Surrogate-model predictions

Compound, Symmetry, System, Theory, Result
2H-tungsten(IV) selenide, P6_3/mmc, complex formed by a nitrogen substitutional on selenium and interstitial carbon, surrogate HSE06 hybrid DFT, "pair binding energy (p-type limit, EF = Ev, isolated defects minus complex) 2.26 eV"
wurtzite AlN, P63mc, Al on N's site next to interstitial Cr, estimated HSE06 hybrid DFT, "pair binding energy (neutral defects, isolated defects minus complex) 2.52 eV"